Surrogate-model predictions

monoclinic HfO2, Al on Hf's site next to Lu on Hf's site by estimated HSE06 (remark: shallow levels aren't counted) -> ε(0/-2) above the valence band maximum 1.43 eV
α-Al2O3, Ag_Al substitution paired with W on the Al site by surrogate HSE06 -> charge-neutral pair binding energy 7.12 eV
4H-SiC [P63mc], W substituting for Si and the Si vacancy on neighbouring sites by ML-estimated HSE06 (remark: shallow levels aren't counted) -> (-2/-3) level measured from the valence band maximum 2.99 eV